A fitted model's guesses for possibly hypothetical materials

Ca2MnTi (space group R3m, #160)
functional: ML-r2SCAN+rVV10
interband imaginary permittivity ε″ at 2 eV: 11.4

BaSrRhCu (space group R3m)
functional: ML-r²SCAN
interband imaginary permittivity ε″ at 2 eV: 11.3

CaScAg2 (space group P4/mmm)
functional: ML-r²SCAN
interband imaginary permittivity ε″ at 2 eV: 7.8

TiSc3C2As2 (space group P3m1, #156)
functional: ML-r²SCAN
interband imaginary permittivity ε″ at 2 eV: 16.0

Hf3NbB2As2 (space group P3m1, #156)
functional: ML-r²SCAN
interband imaginary permittivity ε″ at 2 eV: 16.5

Mg6V4Zn2In3 (space group C2221, #20)
functional: ML-r²SCAN
interband imaginary permittivity ε″ at 2 eV: 25.3

ZrCo5Rh4 (space group P4/m, #83)
functional: ML-r²SCAN
interband imaginary permittivity ε″ at 2 eV: 30.9

La2Pd5Pt (space group I4mm, #107)
functional: ML-r²SCAN
interband imaginary permittivity ε″ at 2 eV: 18.8

Mg2Zn3Cu2 (space group C2/m, #12)
functional: ML-r²SCAN
interband imaginary permittivity ε″ at 2 eV: 20.6

Sc5Ni2Au (space group I4/mcm, #140)
functional: ML-r²SCAN
interband imaginary permittivity ε″ at 2 eV: 15.9

La6MgIn5 (space group Cmmm, #65)
functional: ML-r²SCAN
interband imaginary permittivity ε″ at 2 eV: 21.7

TiTaGeC (space group P-3m1)
functional: ML-r²SCAN
interband imaginary permittivity ε″ at 2 eV: 16.7

Ag8Ge (space group I4/mmm, #139)
functional: ML-r²SCAN
interband imaginary permittivity ε″ at 2 eV: 8.6

Sc3Zn2Cu (space group P4/mmm, #123)
functional: ML-r²SCAN
interband imaginary permittivity ε″ at 2 eV: 13.1

Sr2Cu3Zn4Ga (space group P-4m2, #115)
functional: ML-r²SCAN
interband imaginary permittivity ε″ at 2 eV: 13.8

YNiTi (space group Pnma)
functional: ML-r²SCAN
interband imaginary permittivity ε″ at 2 eV: 18.6

Sr4Zn3 (space group Immm)
functional: ML-r²SCAN
interband imaginary permittivity ε″ at 2 eV: 7.2

Zr2Ti2AlRh5 (space group P4/mmm, #123)
functional: ML-r²SCAN
interband imaginary permittivity ε″ at 2 eV: 17.4

AlInHg4Au2Se8 (space group P-3m1, #164)
functional: ML-r2SCAN+rVV10
interband imaginary permittivity ε″ at 2 eV: 4.49

InRhGa2 (space group P4/mmm)
functional: ML-r²SCAN
interband imaginary permittivity ε″ at 2 eV: 20.4

Sc12Cu2Bi4CN2 (space group Imma, #74)
functional: ML-r²SCAN
interband imaginary permittivity ε″ at 2 eV: 11.6

Rh9Ir2Zn (space group P4/mmm, #123)
functional: ML-r²SCAN
interband imaginary permittivity ε″ at 2 eV: 33.3

Zr3C (space group R3m, #160)
functional: ML-r²SCAN
interband imaginary permittivity ε″ at 2 eV: 15.5

Y3Zr2InSn2 (space group Cmcm, #63)
functional: ML-r²SCAN
interband imaginary permittivity ε″ at 2 eV: 15.8

Eu3Co5Sn2Ge4 (space group P312, #149)
functional: ML-r²SCAN
interband imaginary permittivity ε″ at 2 eV: 15.9

Hf18Si6Ni5Pt9 (space group P-62m, #189)
functional: ML-r²SCAN
interband imaginary permittivity ε″ at 2 eV: 18.4

NbAgGa2 (space group P4/mmm, #123)
functional: ML-r²SCAN
interband imaginary permittivity ε″ at 2 eV: 16.1

Cu5RhIn3Sn3 (space group Pmm2, #25)
functional: ML-r²SCAN
interband imaginary permittivity ε″ at 2 eV: 21.0

Li3Ca8Co4NiN8 (space group Pmmm)
functional: ML-r²SCAN
interband imaginary permittivity ε″ at 2 eV: 5.11

Hf2AlCo (space group P4/mmm, #123)
functional: ML-r²SCAN
interband imaginary permittivity ε″ at 2 eV: 22.3

VIn3Bi2Pd14 (space group Amm2, #38)
functional: ML-r²SCAN
interband imaginary permittivity ε″ at 2 eV: 23.9

Ba3Ag9In2 (space group Immm, #71)
functional: ML-r²SCAN
interband imaginary permittivity ε″ at 2 eV: 12.8